Surrogate-model predictions

## rhombohedral BiI3(0001)/GaSe(0001) (P6_3/mmc)
surrogate r2SCAN+rVV10 results
ideal work of separation: 0.2 J m⁻²

## orthorhombic LaRhO3(001)/rhombohedral SrCN2(01-12)
surrogate r2SCAN+rVV10 results
ideal work of separation: 1.5 J m⁻²

## Pb(111) on top of TiSi(210)
surrogate r2SCAN+rVV10 results
remark: this method has passed no lab check, and failed one on pairs that react
ideal work of separation: 1.2 J m⁻²

## rhombohedral RbErS2(10-14)/cubic ZnTe(110)
surrogate r2SCAN+rVV10 results
ideal work of separation: 0.4 J m⁻²

## orthorhombic Ba2In2O5(100)/tetragonal Ca4As2O(101)
surrogate r2SCAN+rVV10 results
ideal work of separation: 2 J m⁻²

## orthorhombic Ag3Sn(100)/orthorhombic AlInN2(100) [wurtzite (11-20)]
surrogate r2SCAN+rVV10 results
remark: this method failed a lab check: work of separation
ideal work of separation: 1.7 J m⁻²

## tetragonal CoPt(100)/hexagonal close-packed Lu(10-11)
surrogate r2SCAN+rVV10 results
ideal work of separation: 4.9 J m⁻²

## cubic MgAu(110)/hcp Er(10-11)
surrogate r2SCAN+rVV10 results
ideal work of separation: 2.3 J m⁻²

## Pm-3m LaMg(100) on I4/mmm TiAl3(001)
surrogate r2SCAN+rVV10 results
ideal work of separation: 2.5 J m⁻²

## face-centered cubic Pd(100)/hexagonal Zn(0001)
surrogate r2SCAN+rVV10 results
ideal work of separation: 3.5 J m⁻²

## rhombohedral Al4C3(0001)/trigonal CaI2(0001)
surrogate r2SCAN+rVV10 results
ideal work of separation: 0.2 J m⁻²

## 1T-PtTe2(0001)/cubic GeTe(100)
surrogate r2SCAN+rVV10 results
remark: this method failed a lab check: work of separation
ideal work of separation: 0.4 J m⁻²

## β-Co(110)/α-Ti3SiC2(0001)
surrogate r2SCAN+rVV10 results
ideal work of separation: 5.3 J m⁻²

## B2 TmTl(110)/trigonal Ta2C(01-11)
surrogate r2SCAN+rVV10 results
ideal work of separation: 2.6 J m⁻²

## hexagonal Ru(0001)/tetragonal NbPd3(001)
surrogate r2SCAN+rVV10 results
ideal work of separation: 5.4 J m⁻²

## trigonal CaMg2N2(0001)/cubic CdTe(110)
surrogate r2SCAN+rVV10 results
ideal work of separation: 0.5 J m⁻²

## cubic CoSi2(110)/B2 PrHg(110)
surrogate r2SCAN+rVV10 results
ideal work of separation: 2.8 J m⁻²

## cubic ScAl3(100)/NaCl-type KH(100)
surrogate r2SCAN+rVV10 results
remark: this method failed a lab check: work of separation
ideal work of separation: 0.6 J m⁻²

## cubic Ca(111)/hexagonal ScTe(10-10)
surrogate r2SCAN+rVV10 results
ideal work of separation: 0.9 J m⁻²

## tetragonal Mo3B2(201)/cubic V3Sn(110)
surrogate r2SCAN+rVV10 results
ideal work of separation: 5.5 J m⁻²

## Fm-3m Cu(111) on Fd-3m HfMo2(100)
surrogate r2SCAN+rVV10 results
ideal work of separation: 3.6 J m⁻²

## tetragonal Cr5B3(101)/hexagonal ZnO(11-20)
surrogate r2SCAN+rVV10 results
remark: this method failed a lab check: work of separation
ideal work of separation: 2.8 J m⁻²

## rhombohedral Ti2O3(01-12)/tetragonal Pd4Se(001)
surrogate r2SCAN+rVV10 results
ideal work of separation: 2.5 J m⁻²

## cubic LaNi2(111)/cubic Na2S(111)
surrogate r2SCAN+rVV10 results
remark: this method failed a lab check: work of separation
ideal work of separation: 0.5 J m⁻²